- La₅Bi₄As(112) slab [I4/mmm, tetragonal]: ML-r²SCAN+rVV10 surface energy 0.78 J/m2
- Ag(100)/MoSe₂ monolayer contact: ML-r²SCAN+rVV10 unrelaxed separation energy per unit area 0.75 J/m2
- NbSr in contact with a-SiO₂: ML-r²SCAN (remark: a learned potential made the glass; this method failed a lab check) effective work function 2.88 eV
- Fm-3m ZrO2(111) on Pmc21 InGaN2(010) [wurtzite (10-10)]: ML-r²SCAN+rVV10 (remark: this method failed a lab check) work of separation W_sep 1.40 J/m2
- amorphous C₀.₆₃Si₀.₂H₀.₁₃O₀.₀₄ (2.405 g/cc): ML-r²SCAN+rVV10 (remark: a learned potential made the glass) Young modulus 195 GPa
- Al0.9375Ga0.0625As0.4375Sb0.5625/In0.375Al0.125Ga0.5As on In0.5Al0.5As(001): ML-HSE06 + SOC (remark: this method failed a lab check) conduction-band offset (In₀.₃₇₅Al₀.₁₂₅Ga₀.₅As minus Al₀.₉₃₇₅Ga₀.₀₆₂₅As₀.₄₃₇₅Sb₀.₅₆₂₅) -0.71 eV
- strontium carbide (SrC₂) [I4/mmm, tetragonal]: ML-r²SCAN static k value 8.9
- scandium tungstate (Sc₂W₃O₁₂) [P2/c, monoclinic]: ML-r²SCAN bulk modulus K 111 GPa
- MgGa2S4 [Cccm], neutral S vacancy, S-rich: ML-r²SCAN formation energy 2.62 eV
- HgBeTe2 [Pna21]: ML-r²SCAN+rVV10 electron effective mass m* 0.275 mₑ
- Sr₃CuTa₂O₉ [P1̄, triclinic]: ML-r²SCAN elastic shear modulus 68 GPa
- SiO₂(001) [I4̄2d] covered by cubic LuRh₂(100): ML-r²SCAN+rVV10 with HSE06 band edges (remark: this method failed a lab check) n-type barrier height 2.56 eV
- Y3U7MoN17 [I4mm]: ML-r²SCANh estimated band gap 0.47 eV
- BaMgZn₂F₈(011̄) slab [P1̄, triclinic]: ML-r²SCAN surface energy 0.47 J/m2
- CsAl3P6O20 [Aea2]: ML-HSE estimated band gap 7.46 eV
- Be₂InSbTe₂ [Imm2, orthorhombic]: ML-G0W0 with spin-orbit coupling estimated band gap 1.80 eV
- K2Cu4O3 [I4/mmm]: ML-r²SCAN+U estimated band gap 1.65 eV
- Ti₆NiBi₂(112̄0) slab [P6̄2m, hexagonal]: ML-r²SCAN surface energy 1.38 J/m2
- NbGa₃B₂ [P1̄, triclinic]: ML-r²SCAN ΔHf -0.27 eV/atom
- ZrTaOs2 [Fm-3m]: ML-r²SCAN+rVV10 elastic shear modulus 81 GPa
- Pt [Fm-3m], dilute Co solute: ML-r²SCAN E_sol relative to the pure solute element -0.65 eV
- InTbFeCoSi₄(201) slab [P2₁/m, monoclinic]: ML-r²SCAN work function 4.20 eV
- Te11H20Cl3NO3 [P21]: ML-HSE estimated band gap 1.23 eV
- Ta2N [P4/nmm]: ML-r²SCAN elastic shear modulus 129 GPa
- Mg5CaO6 [C2/m]: ML-HSE optical dielectric constant 3.07
- RhGa on β-Ga₂O₃(001): ML-r²SCAN interfacial energy σ 1.49 J/m2
- YIn3O6 [P1]: ML-r²SCAN electron effective mass m* 0.29 mₑ
- MgNpF₅(100) slab [C2/c, monoclinic], from the bulk band edges: ML-HSE E_vac − E_VBM 6.39 eV
- amorphous Si82Zr18 oxynitride with 19% N: ML-r²SCAN+rVV10 (remark: a learned potential made the glass) volumetric mass density 2.92 g/cm3
- Ga₀.₆₈₇₅Al₀.₃₁₂₅P/ZnSe₀.₅₆₂₅S₀.₄₃₇₅ heterostructure, strained to GaAs (001): ML-HSE06 + SOC (remark: this method failed a lab check) conduction-band offset (ZnS₀.₄₃₇₅Se₀.₅₆₂₅ minus Al₀.₃₁₂₅Ga₀.₆₈₇₅P) 0.12 eV
- amorphous Si42Y30Al28 oxynitride with 28% N: ML-r²SCAN (remark: a learned potential made the glass) formation energy -2.68 eV/atom
- BaGa2As2 [P2/m]: ML-r²SCAN estimated band gap 0.50 eV